Estimates for ideal, clean interfaces

Cmc21 WP2(010) on Cmcm V2B3(010) by estimated r2SCAN+rVV10 => work of separation 3.4 J/m²
Fd-3m ZrMo2(110) on Pm-3m TlBr(110) by estimated r2SCAN+rVV10 (remark: this method failed a lab check: work of separation) => work of separation 1.6 J/m²
NbAu2(11-20) grown on ScGe2(010) by estimated r2SCAN+rVV10 => work of separation 3.2 J/m²
Ce(111) on Mo2N(100) (anti-anatase structure) by estimated r2SCAN+rVV10 (remark: this method has passed no lab check, and failed one on pairs that react) => work of separation 3.2 J/m²
CuS(0001) grown on MgSiN2(100) by estimated r2SCAN+rVV10 (remark: this method failed a lab check: work of separation) => work of separation 1.5 J/m²
Fm-3m Al(100) on R-3m NaN3(11-20) by estimated r2SCAN+rVV10 (remark: this method failed a lab check: work of separation) => work of separation 0.4 J/m²
NbP(001) grown on Pt5Se4(001) by estimated r2SCAN+rVV10 => work of separation 3 J/m²
W2C(101) grown on Ti3InN(111) by estimated r2SCAN+rVV10 => work of separation 4.5 J/m²
SrNb4O6(001) grown on NbC(100) by estimated r2SCAN+rVV10 => work of separation 1.2 J/m²
V(110) on BiOCl(001) (matlockite structure) by estimated r2SCAN+rVV10 (remark: this method failed a lab check: a work of adhesion's change between two substrates) => work of separation 1.6 J/m²
RuB2(100) grown on CrB4(100) by estimated r2SCAN+rVV10 => work of separation 4.2 J/m²
Pm-3n Nb3Sn(111) on R-3m YOF(0001) by estimated r2SCAN+rVV10 (remark: this method failed a lab check: work of separation) => work of separation 0.8 J/m²
Cd2GeAs4(100) grown on Ge2Sb2Te5(0001) by estimated r2SCAN+rVV10 => work of separation 0.4 J/m²
Na(100) grown on InBi(001) by estimated r2SCAN+rVV10 => work of separation 0.9 J/m²
Ta5B6(010) grown on Mg2Sn(110) by estimated r2SCAN+rVV10 (remark: this method failed a lab check: work of separation) => work of separation 2.4 J/m²
TiTc(110) grown on Zr3Al3C5(0001) by estimated r2SCAN+rVV10 => work of separation 3.1 J/m²